These calculated values have been blurred a little, so none is exact.

Using approximate r²SCAN, we find that the energy of segregation per defect for a Σ5(210) grain boundary in Mo with C for its tight atom is -2.83 eV.
Based on approximate r2SCAN (Ansatz, relaxing), the energy of segregation per defect for the Ru (10-11) GB with a vacancy at the compressed site (2× supercell) is estimated at about -0.79 eV.
If you need the energy of segregation per defect for a Σ11(113) grain boundary in Cu with S for its tight atom, approximate r2SCAN (VASP, on a learned potential's structure, coarse mesh) gives -0.33 eV.
Density functional theory with approximate r²SCAN puts the energy of segregation per defect for form II of the molybdenum Σ = 19 (116) grain boundary with carbon occupying interstice 1 at -1.7 eV.
Note on Cu Σ5(310) GB + V_Cu (loose site): energy of segregation per defect with approximate r2SCAN (Ansatz, relaxing) is about -0.06 eV.
Turning to the rhodium Σ11(113) boundary hosting hydrogen in interstitial void no. 1, the approximate LDA (Quantum ESPRESSO, on a learned potential's structure) energy of segregation per defect amounts to about -0.2 eV.
With the approximate r2SCAN (Ansatz, on a learned potential's structure, grain ang: 15, mesh ang: 32, relaxed ang: 10) functional, the energy of segregation per defect for the Ru grain boundary on (11-23) with interstitial hole 2 occupied by S works out to -2.43 eV.
According to approximate r2SCAN (Ansatz, on a learned potential's structure, mesh ang: 32), the energy of segregation per defect for the rhodium Σ11(113) boundary hosting boron in interstitial void no. 1 equals -0.5 eV.
Our approximate r2SCAN (VASP, on a learned potential's structure, cutoff ev: 450, mesh ang: 32) estimate of the energy of segregation per defect for a Σ5 twist (100) grain boundary in Cu with C in hole 1 and S for its tight atom is -0.28 eV.
